Compound  Functional  Remark  W_sep [J/m2]
cubic NdB₆(111) deposited on orthorhombic BaH₂(100)  ML-r2SCAN+rVV10  this method failed a lab check  1.09
tetragonal Nd₂O₂Te(103) deposited on cubic TiPtGe(110)  ML-r2SCAN+rVV10  this method failed a lab check  1.62
B₂₇-TiB(001) deposited on trigonal SrMg₂Bi₂(101̄1)  ML-r2SCAN+rVV10  this method failed a lab check  1.65
rhombohedral KPrO₂(101̄4) deposited on cubic MnS(100)  ML-r2SCAN+rVV10  this method failed a lab check  0.99
Fd-3m La2Sn2O7(100) on Fm-3m Cu(111)  ML-r2SCAN+rVV10  this method failed a lab check  1.48
cubic LaN(100) deposited on orthorhombic ScAlN₂(110) [wurtzite (10-10)], coincidence cell 3  ML-r2SCAN+rVV10  this method failed a lab check  1.53
hexagonal PdTe(101̄0) deposited on trigonal La₂O₃(0001)  ML-r2SCAN+rVV10  this method failed a lab check  0.44
AlB2-type YSi₂(101̄1) deposited on tetragonal Mo₅Ge₃(101)  ML-r2SCAN+rVV10  this method failed a lab check  2.87